Crystal  Functional  Remark  Result
Fm-3m CsF(100) on P4/nmm BiOI(001)  ML-r2SCAN+rVV10 with HSE06 band edges  -  valence band offset of CsF with respect to BiOI -0.17 eV
TiO2(101) (I41/amd) on BaSnO3(100)  ML-r2SCAN+rVV10 with HSE06 band edges  -  valence band offset of TiO2 with respect to BaSnO3 -0.52 eV
MgCN2(01-12) on ZnP2(001)  ML-r2SCAN+rVV10 with HSE06 band edges  -  valence band offset of MgCN2 with respect to ZnP2 -1.70 eV
ScVO4(101) on Mg3P2O8(011)  ML-r2SCAN+rVV10 with HSE06 band edges  -  valence band offset of ScVO4 with respect to Mg3P2O8 0.21 eV
BaAgSb(10-10) on Ge2Sb2Te5(0001)  ML-r2SCAN+rVV10 with HSE06 band edges  -  valence band offset of BaAgSb with respect to Ge2Sb2Te5 0.76 eV
Fm-3m Ar(100) on P4/nmm NaMgAs(001)  ML-r2SCAN+rVV10 with HSE06 band edges  -  valence band offset of Ar with respect to NaMgAs -7.25 eV
Pna21 MgGeN2(010) on P-4m2 AlInP2(100) [zincblende (110)]  ML-r2SCAN+rVV10 with HSE06 band edges  -  valence band offset of MgGeN2 with respect to AlInP2 -1.48 eV
Pnna BiNbO4(110) on I-42d CuGaS2(101), fit 2  ML-r2SCAN+rVV10 with HSE06 band edges  -  valence band offset of BiNbO4 with respect to CuGaS2 -2.51 eV
Ba2ZrS4(110) on CaBr2(110)  ML-r2SCAN+rVV10 with HSE06 band edges  -  valence band offset of Ba2ZrS4 with respect to CaBr2 1.35 eV
PbS(110) on Dy2O3(110)  ML-r2SCAN+rVV10 with HSE06 band edges  4f levels left out  valence band offset of PbS with respect to Dy2O3 2.53 eV
ThCu2P2(0001) on RbHoSe2(10-14)  ML-r2SCAN+rVV10 with HSE06 band edges  4f levels left out  valence band offset of ThCu2P2 with respect to RbHoSe2 0.96 eV
I-42d CuBS2(110) on Fm-3m PbS(111)  ML-r2SCAN+rVV10 with HSE06 band edges  -  valence band offset of CuBS2 with respect to PbS -1.83 eV
cubic ZnS(110) on GaAs(100)  ML-r2SCAN+rVV10 with HSE06 band edges  -  valence band offset of ZnS with respect to GaAs -1.41 eV
Na2PtO2(011) on MgF2(100)  ML-r2SCAN+rVV10 with HSE06 band edges  -  valence band offset of Na2PtO2 with respect to MgF2 6.63 eV
zinc-blende BN(110) on Lu2WO6(001)  ML-r2SCAN+rVV10 with HSE06 band edges  -  valence band offset of BN with respect to Lu2WO6 1.76 eV
BiOI(001) on AgScSe2(10-10)  ML-r2SCAN+rVV10 with HSE06 band edges  -  valence band offset of BiOI with respect to AgScSe2 -1.35 eV
NaF(100) on Bi2TeO6(010), coincidence cell 2  ML-r2SCAN+rVV10 with HSE06 band edges  -  valence band offset of NaF with respect to Bi2TeO6 -2.37 eV
GaP(110) on t-ZrO2(100)  ML-r2SCAN+rVV10 with HSE06 band edges  -  valence band offset of GaP with respect to ZrO2 3.40 eV
CaF2(110) on Mg2Ge(111)  ML-r2SCAN+rVV10 with HSE06 band edges  -  valence band offset of CaF2 with respect to Mg2Ge -7.12 eV
BaHCl(001) on AlSb(110)  ML-r2SCAN+rVV10 with HSE06 band edges  -  valence band offset of BaHCl with respect to AlSb -2.01 eV
PbSe(111) on TiO2(100) (P42/mnm)  ML-r2SCAN+rVV10 with HSE06 band edges  -  valence band offset of PbSe with respect to TiO2 3.19 eV
CrBr3(0001) on Sr3V2O8(0001)  ML-r2SCAN+rVV10 with HSE06 band edges  -  valence band offset of CrBr3 with respect to Sr3V2O8 -1.33 eV
Bi2MoO6(100) on MgF2(110)  ML-r2SCAN+rVV10 with HSE06 band edges  -  valence band offset of Bi2MoO6 with respect to MgF2 2.79 eV
Sc2O3(110) on RbHoSe2(10-14)  ML-r2SCAN+rVV10 with HSE06 band edges  4f levels left out  valence band offset of Sc2O3 with respect to RbHoSe2 -2.38 eV